LaNi2B2 in C2/c; ML-r²SCAN; opaque-surface solar absorptance α<sub>sol</sub> 46.7 %
TaZn<sub>3</sub>Ga<sub>3</sub>Mo<sub>2</sub>Ir<sub>6</sub> in I4/mmm; ML-r²SCAN; opaque-surface solar absorptance α<sub>sol</sub> 44.8 %
Sc<sub>4</sub>RhPd<sub>2</sub> in R-3m; ML-r²SCAN; opaque-surface solar absorptance α<sub>sol</sub> 44.7 %
Nb<sub>2</sub>Ge<sub>2</sub>PdRu in P-4m2; ML-r²SCAN; opaque-surface solar absorptance α<sub>sol</sub> 44.8 %